Machine-learning estimates, not calculations

crystal; symmetry; system; functional; result
monoclinic gallium(III) oxide; -; Zn_Ga–Co_i center; surrogate DFT-HSE06; E_bind for Zn_Ga^{×} + Co_i^{••} -> (Zn_Ga-Co_i)^{••} (positive means attraction) 0.62 eV
m-hafnia; -; Li_Hf–C_i center; ML-DFT-HSE06; E_bind for Li_Hf′′′ + C_i^{••••} -> (Li_Hf-C_i)^{•} (positive means attraction) 5.04 eV
4H-silicon carbide; -; Mg_Si–Be_i center; surrogate DFT-HSE06; E_bind for Mg_Si′′ + Be_i^{••} -> (Mg_Si-Be_i)^{×} (positive means attraction) 3.25 eV
rutile germania; P4_2/mnm; Ga_Ge–Ga_Ge center; surrogate DFT-HSE06; E_bind for Ga_Ge^{×} + Ga_Ge^{×} -> (Ga_Ge-Ga_Ge)^{×} (positive means attraction) 0.65 eV
germanium (Ge); -; Sb_Ge–Ge_i center; ML-estimated DFT-HSE06; E_bind for Sb_Ge^{•} + Ge_i^{••} -> (Sb_Ge-Ge_i)^{•••} (positive means attraction) -0.49 eV
tungstenite (tungsten disulfide); P6_3/mmc; O_i–O_i center; ML-DFT-HSE06; E_bind for neutral pair from neutral constituents (positive means attraction) 0.57 eV
sinoite (disilicon dinitride oxide); -; Se_O–Ti_Si center; ML-estimated DFT-HSE06; E_bind for Se_O^{×} + Ti_Si^{×} -> (Se_O-Ti_Si)^{×} (positive means attraction) 0.47 eV
CuAu-type In0.5Ga0.5As; -; Ta_Ga–H_i center, atomically ordered alloy; ML-estimated DFT-HSE06; E_bind for Ta_Ga^{•} + H_i^{•} -> (Ta_Ga-H_i)^{••} (positive means attraction) -0.15 eV
sapphire (aluminum oxide); -; C_Al–Re_Al center; surrogate DFT-HSE06; E_bind for C_Al^{•} + Re_Al^{•} -> (C_Al-Re_Al)^{••} (positive means attraction) 0.57 eV
monoclinic zirconium dioxide; P2_1/c; Ba_Zr–Be_Zr center; ML-estimated DFT-HSE06; E_bind for EF at the CBM (positive means attraction) 0.28 eV
bixbyite indium(III) oxide; Ia-3; Sr_In–V_O center; estimated DFT-HSE06; E_bind for EF at midgap (positive means attraction) 1.09 eV
zircon-type ZrSiO4; -; Al_Zr–Li_i center; estimated DFT-HSE06; E_bind for EF at the VBM (positive means attraction) 0.14 eV
alpha-tin monoxide; P4/nmm; Y_Sn–Be_i center; ML-predicted DFT-HSE06; E_bind for Y_Sn^{•} + Be_i^{••} + e⁻ -> (Y_Sn-Be_i)^{••} (positive means attraction) -0.26 eV
zinc-blende InP; F-43m; Ga on P's site next to Si on P's site; ML-estimated DFT-HSE06; E_bind for Ga_P^{••••} + Si_P′ -> (Ga_P-Si_P)^{•••} (positive means attraction) 1.22 eV
wurtzite beryllium oxide; P6_3mc; Co_i–Cr_i center; ML-predicted DFT-HSE06; E_bind for EF at midgap (positive means attraction) -0.15 eV
gallium arsenide (GaAs); -; La_Ga–Zn_Ga center; ML-DFT-HSE06; E_bind for neutral pair from neutral constituents (positive means attraction) 0.16 eV